# A fitted model's guesses for materials that may not exist

Task: estimate the ML-r2SCAN result for L12 CoPd3.
Answer: logarithmic volume derivative of the magnetic moment 0.2

Q: What does ML-r2SCAN give for GdMnAs2 (R3m)?
A: The logarithmic volume derivative of the magnetic moment is 0.3.

Task: estimate the ML-r2SCAN result for Sc3CuAg (Cmcm).
Answer: logarithmic volume derivative of the magnetic moment -0.2

Task: estimate the ML-r2SCAN result for Ti2Ni3Sn (P63/mmc).
Answer: logarithmic volume derivative of the magnetic moment 1.7

Q: What does ML-r2SCAN give for Hf2Mn2SiGe (P31m)?
A: The logarithmic volume derivative of the magnetic moment is 1.4.

Task: estimate the ML-r2SCAN result for Ti2Re5Mo4 (Fmmm).
Answer: logarithmic volume derivative of the magnetic moment 7.4

Task: estimate the ML-r2SCAN result for TaCrCo4 (F-43m).
Answer: logarithmic volume derivative of the magnetic moment 1.1

Task: estimate the ML-r2SCAN result for Au2Co (I4/mcm).
Answer: logarithmic volume derivative of the magnetic moment 0.5

Q: What does ML-r2SCAN give for Au2GeMoO6 (C2)?
A: The logarithmic volume derivative of the magnetic moment is 0.1.

Q: What does ML-r2SCAN give for CeMnSbO (P4/nmm)?
A: The logarithmic volume derivative of the magnetic moment is 0.3.

Task: estimate the ML-r2SCAN result for Cr4InAlC2 (P-6m2).
Answer: logarithmic volume derivative of the magnetic moment 2.0

Q: What does ML-r2SCAN give for AcLaFe2N4 (Pm)?
A: The logarithmic volume derivative of the magnetic moment is 0.7.

Q: What does ML-r2SCAN give for Ni4Ir3Pt2Rh3 (C2)?
A: The logarithmic volume derivative of the magnetic moment is 3.7.

Task: estimate the ML-r2SCAN result for Ba8IrAu2Zn (I4mm).
Answer: logarithmic volume derivative of the magnetic moment 0.1

Q: What does ML-r2SCAN give for HfMg2Ti2V6O18 (P21)?
A: The logarithmic volume derivative of the magnetic moment is 0.2.

Task: estimate the ML-r2SCAN result for Na2RuF6 (P-3m1).
Answer: logarithmic volume derivative of the magnetic moment 0.1

Task: estimate the ML-r2SCAN result for CeFe2Al2B (C2/m).
Answer: logarithmic volume derivative of the magnetic moment 2.4

Task: estimate the ML-r2SCAN result for ScMn2CuSb2Rh9 (P4/mmm).
Answer: logarithmic volume derivative of the magnetic moment 0.5

Q: What does ML-r2SCAN give for Al2CdRe6Si6 (P6/mmm)?
A: The logarithmic volume derivative of the magnetic moment is 3.7.

Task: estimate the ML-r2SCAN result for SbPtCo (P-6).
Answer: logarithmic volume derivative of the magnetic moment 2.2

Task: estimate the ML-r2SCAN result for MgRe(H3PO4)(HPO4)2 (P-1).
Answer: logarithmic volume derivative of the magnetic moment 0.0

Q: What does ML-r2SCAN give for Ba2TbReO6 (Fm-3m) (remark: 4f moments left out)?
A: The logarithmic volume derivative of the magnetic moment is 0.2.

Task: estimate the ML-r²SCAN+U+rVV10 result for K2MnCl5 (I4mm).
Answer: logarithmic volume derivative of the magnetic moment 0.1